# Learned estimates of DFT results for real and hypothetical materials (not first-principles results)

cadmium tin arsenide (I4/mmm, No. 139) was studied in ML-r2SCAN+rVV10, where its highest plasma frequency equals 3.2 eV.
Within ML-r2SCAN, nickel arsenide (I-42m, No. 121) is found to have an interband ε2 (5 eV) of 9.
Within ML-r2SCAN, Mg2NiGa (P4mm, No. 99) is found to have a wavelength (dip in reflectance) of 546 nm.
Within ML-r2SCAN+rVV10 and HSE06, Tl6Fe6Te3S7 (C2, No. 5) is found to have a largest shear thickness coupling k2 of 1 %.